# Estimates from a network trained on simulations for known or invented materials

Crystal, Method, Valence offset (film less substrate) [eV]
film of magnesium germanide (110) on sodium lutetium sulfide (10-11), ML-r2SCAN+rVV10 with HSE06 band edges, 2.6
film of InGaSb2(001) [zincblende (100)] on silver phosphate (100), ML-r2SCAN+rVV10 with HSE06 band edges, 1.6
"film of scandium fluoride (110) on zinc fluoride (100), coincidence cell 3", ML-r2SCAN+rVV10 with HSE06 band edges, -0.9
P3121 Se(10-10) on F-43m BeSe(110), ML-r2SCAN+rVV10 with HSE06 band edges, 0.8
R-3m Ba3As2O8(0001) on P21/m ZrS3(001), ML-r2SCAN+rVV10 with HSE06 band edges, 0.7
R-3c IrF3(01-12) on P-6m2 InSe(0001), ML-r2SCAN+rVV10 with HSE06 band edges, -0.7
film of Y2MoO6(100) on Ba2ZrS4(001), ML-r2SCAN+rVV10 with HSE06 band edges, -1.1
film of indium nitride (11-20) on silver sulfate (011), ML-r2SCAN+rVV10 with HSE06 band edges, 0.8
film of indium nitride (10-10) on Ge2As2Te5(0001), ML-r2SCAN+rVV10 with HSE06 band edges, -1.1
film of potassium selenide (110) on ruthenium diarsenide (001), ML-r2SCAN+rVV10 with HSE06 band edges, -1.4
film of Cu2SiS3(010) on silver oxide (100), ML-r2SCAN+rVV10 with HSE06 band edges, 0.2
film of hexagonal gallium nitride (11-20) on aluminum carbide (0001), ML-r2SCAN+rVV10 with HSE06 band edges, -1.0
film of Li2CeN2(0001) on tetragonal zirconia(101), ML-r2SCAN+rVV10 with HSE06 band edges, 3.0
film of potassium iodide (100) on hexagonal silicon nitride (10-10), ML-r2SCAN+rVV10 with HSE06 band edges, -0.1
"film of Ag3PSe4(110) on lithium orthoniobate (110), coincidence cell 2", ML-r2SCAN+rVV10 with HSE06 band edges, 2.2
"film of zinc telluride (110) on InGaO3(11-20), coincidence cell 2", ML-r2SCAN+rVV10 with HSE06 band edges, 2.6
film of hexagonal cadmium selenide (0001)A on magnesium tungstate (010), ML-r2SCAN+rVV10 with HSE06 band edges, 2.5
film of lead selenide (100) on titanium dioxide (112) [I41/amd], ML-r2SCAN+rVV10 with HSE06 band edges, 3.5
"Im-3 IrP3(110) on Fm-3m SnTe(110), fit 2", ML-r2SCAN+rVV10 with HSE06 band edges, 0.3
film of lanthanum phosphide (100) on cubic strontium zirconate (100), ML-r2SCAN+rVV10 with HSE06 band edges, 3.1
film of MgSe2(110) on SiGe(110), ML-r2SCAN+rVV10 with HSE06 band edges, -1.3
film of thorium disulfide (100) on cubic copper(I) iodide (110), ML-r2SCAN+rVV10 with HSE06 band edges, -1.1
film of cubic cadmium selenide (110) on lanthanum lutetium oxide (111), ML-r2SCAN+rVV10 with HSE06 band edges, 1.0
film of monoclinic alumina(100) on lead selenide (100), ML-r2SCAN+rVV10 with HSE06 band edges, -3.3
film of niobium pentoxide (100) on copper indium sulfide (101), ML-r2SCAN+rVV10 with HSE06 band edges, -3.0
film of zinc oxide (0001)A on cadmium telluride (110), ML-r2SCAN+rVV10 with HSE06 band edges, -1.5
film of Cu2HgSiTe4(001) on hafnium triselenide (001), ML-r2SCAN+rVV10 with HSE06 band edges, 0.6
film of triclinic HZO(101) [baddeleyite (-101)] on yttrium orthosilicate (10-1), ML-r2SCAN+rVV10 with HSE06 band edges, 0.5
P4/mbm RbAlF4(001) on I41/amd TiO2(101), ML-r2SCAN+rVV10 with HSE06 band edges, 0.5
film of arsenic pentoxide (100) on lanthanum copper oxysulfide (101), ML-r2SCAN+rVV10 with HSE06 band edges, -3.1
P4/nmm LaCuOS(001) on Fd-3m La2Hf2O7(110), ML-r2SCAN+rVV10 with HSE06 band edges, 2.7
film of rubidium telluride (110) on magnesium oxide (100), ML-r2SCAN+rVV10 with HSE06 band edges, 1.8